Estimates, from a fitted model

# ML-estimated elastic constant C11 [GPa]; ML-estimated hardness [GPa]; ML-estimated enthalpy of formation [eV/atom]
CaO$_2$ (calcium oxide) | 200 4.56 -2.26
Fe-Ir compound FeIr$_3$ | 430 3.41 -0.07
NaGe$_3$ (sodium germanide) | 64 2.40 -0.08
Mg$_5$P$_3$O$_{12}$F (#176) | 190 6.6 -3.09
Li$_4$TaCN$_4$ | 110 4.26 -0.88
La-Sn-Pb compound LaSn$_{2.27}$Pb$_{0.73}$ | 73 1.19 -0.62
V-Nb compound V$_{0.06}$Nb$_{0.94}$ | 240 1.47 -0.02
Er-Rh-Ni-In compound Er$_2$Rh$_{1.335}$Ni$_{0.445}$In | 140 4.57 -0.76
RbBaBr$_3$ (rubidium barium bromide) | 36 0.249 -2.38
SnAuF$_5$ (tin gold fluoride) | 41 1.99 -1.97
Ti$_2$Ge$_{0.5}$Si$_{0.5}$ | 260 12.8 -0.70
Ti$_3$Br$_{10}$ (titanium bromide) | 23 1.10 -1.41
Nb-V compound Nb$_{0.08}$V$_{0.92}$ | 240 3.39 -0.06
Bi$_{0.99}$Lu$_{0.01}$CoO$_3$ (bismuth lutetium cobalt oxide) | 150 5.4 -1.27
Ta-Ti-W compound TaTiW | 290 5.7 -0.09
Ti-V compound Ti$_{0.26}$V$_{0.74}$ | 180 3.74 -0.03
CsRbCl$_2$ (cesium rubidium chloride) | 37 0.165 -2.27
Rb$_{0.01}$Ar$_{0.99}$ | 4.0 0.260 -1.14
Cd$_2$Ge (cadmium germanide) | 90 2.08 0.01
Fe3Si3Sb13 | 160 4.25 -0.08
Ce-Nd compound Ce$_{0.9}$Nd$_{0.1}$ (#194) | 31 0.362 -0.09
CeCo4Sn12 | 160 3.82 -0.23
GeCl | 16 0.72 -0.63
Yb-Ga compound YbGa$_3$ | 120 2.32 -0.47
CuMg(CO$_3$)$_2$ | 240 5.7 -1.79
V-Mn-Sn compound V$_{2.98}$Mn$_{0.02}$Sn$_{0.92}$ | 210 5.5 -0.19
Mo$_{0.95}$Ta$_{0.05}$Se$_{1.7}$Te$_{0.32}$ | 170 3.16 -0.69
Gd-Rh compound GdRh$_3$ | 230 2.70 -0.51
Sr3FeRhO6 | 200 7.4 -2.40
Ga$_2$Fe$_3$CoO$_8$ (gallium iron cobalt oxide) | 270 9.9 -1.85
Cs2RbGaF6 | 55 1.59 -3.08
Rb$_2$Pb$_2$Se$_3$ (rubidium lead selenide) | 38 0.65 -0.85